Surrogate-model predictions

a P-6m2 WN(10-10)/Imma BaAg2(011) stack was studied in ML-predicted r²SCAN+rVV10, where its work of separation per unit area equals 1.4 J m⁻².
Within ML-predicted r²SCAN+rVV10, Fd-3m YNi2(111) on P-3m1 TiS2(0001) (remark: this method failed a lab check: work of separation) is found to have a work of separation per unit area of 2.6 J m⁻².